## ordered Ba<sub>0.5</sub>Sr<sub>0.5</sub>AgP (P-3m1, #164), (10-11) surface, from the bulk band edges
ML-r²SCAN+rVV10 results
ionization energy: 2.39 eV

## Mg<sub>3</sub>TaO<sub>5</sub> (Pmma, #51), (001) surface, from the bulk band edges
ML-HSE results
ionization energy: 3.25 eV

## CaP2O6 (C2/m), (010) surface, from the bulk band edges
ML-r²SCAN results
ionization energy: 8.77 eV

## NbON (C2/m, #12), (100) surface, from the bulk band edges
ML-HSE results
ionization energy: 7.68 eV